Learned estimates of DFT results for known or invented materials.

ML-r2SCAN+rVV10 predicts that tetragonal LaOF(001) on tetragonal CaCrO4(101) (remark: this method failed a lab check) has a W_sep of 0.86 J m⁻².
ML-r2SCAN+rVV10 gives monoclinic Gd3BiO3(20-1) on orthorhombic BaSiO3(001) (remark: this method failed a lab check) a W_sep of 0.88 J m⁻².
ML-r2SCAN+rVV10 gives orthorhombic Ba5Sb4(001) on cubic CsBr(110) (remark: this method failed a lab check) a W_sep of 0.44 J m⁻².
ML-r2SCAN+rVV10 predicts that triclinic HfZrO4(001) [baddeleyite (001)] on cubic ScN(100) (remark: this method failed a lab check) has a W_sep of 1.87 J m⁻².
ML-r2SCAN+rVV10 predicts that tetragonal NbPd3(001) on cubic ThN(111) (remark: this method failed a lab check) has a W_sep of 3.93 J m⁻².
ML-r2SCAN+rVV10 predicts that trigonal NiTe2(0001) on trigonal HfTe2(0001) (remark: this method failed a lab check) has a W_sep of 0.33 J m⁻².
ML-r2SCAN+rVV10 predicts that cubic Co3O4(100) on tetragonal CaGeN2(001) (remark: this method failed a lab check) has a W_sep of 3.40 J m⁻².
ML-r2SCAN+rVV10 gives trigonal SrSb2O6(10-11) on orthorhombic Hf3AlN(001), fit 3 (remark: this method failed a lab check) a W_sep of 4.05 J m⁻².
ML-r2SCAN+rVV10 gives orthorhombic Ir3Si4(100) on rhombohedral MgB9N(0001) (remark: this method failed a lab check) a W_sep of 3.32 J m⁻².
ML-r2SCAN+rVV10 gives cubic ZnTe(100) on cubic ZnCr2O4(110) (remark: this method failed a lab check) a W_sep of 1.06 J m⁻².
ML-r2SCAN+rVV10 predicts that C2/c YNbO4(010) on F-43m ZnTe(110) (remark: this method failed a lab check) has a W_sep of 0.31 J m⁻².
ML-r2SCAN+rVV10 gives orthorhombic CaBr2(100) on trigonal SrMg2Sb2(0001) (remark: this method failed a lab check) a W_sep of 0.31 J m⁻².
ML-r2SCAN+rVV10 predicts that monoclinic Lu2SiO5(10-1) on cubic NbO(100) (remark: this method failed a lab check) has a W_sep of 2.11 J m⁻².
ML-r2SCAN+rVV10 predicts that hexagonal NbN(10-10) on hexagonal WS2(0001) (remark: this method failed a lab check) has a W_sep of 0.40 J m⁻².
ML-r2SCAN+rVV10 predicts that hexagonal TaS2(0001) on orthorhombic Bi2MoO6(110) (remark: this method failed a lab check) has a W_sep of 0.29 J m⁻².
ML-r2SCAN+rVV10 predicts that orthorhombic ZrSi2(021) on rhombohedral NaRhO2(0001) (remark: this method failed a lab check) has a W_sep of 0.80 J m⁻².
ML-r2SCAN+rVV10 gives cubic CoSi2(111) on tetragonal BaTiO3(100) (remark: this method failed a lab check) a W_sep of 1.55 J m⁻².
ML-r2SCAN+rVV10 predicts that cubic HoS(100) on cubic BaSnO3(110) (remark: this method failed a lab check) has a W_sep of 2.74 J m⁻².
ML-r2SCAN+rVV10 predicts that cubic Th(100) on monoclinic InTaO4(110) (remark: this method failed a lab check) has a W_sep of 3.01 J m⁻².
ML-r2SCAN+rVV10 gives cubic NaF(100) on GaSe(0001) [P-6m2] (remark: this method failed a lab check) a W_sep of 0.22 J m⁻².
ML-r2SCAN+rVV10 predicts that hexagonal Ta3AlC2(0001) on cubic BaSnO3(110), fit 4 (remark: this method failed a lab check) has a W_sep of 3.64 J m⁻².
ML-r2SCAN+rVV10 gives P63/mmc Hf(10-10) on I-42d CdGeAs2(101) (remark: this method failed a lab check) a W_sep of 2.99 J m⁻².
ML-r2SCAN+rVV10 gives rhombohedral PtCoO2(0001) on TaN(10-10) [P-6m2] (remark: this method failed a lab check) a W_sep of 4.58 J m⁻².
ML-r2SCAN+rVV10 gives hexagonal ZnO(10-10) on cubic PrMg2(111), fit 3 (remark: this method failed a lab check) a W_sep of 2.74 J m⁻².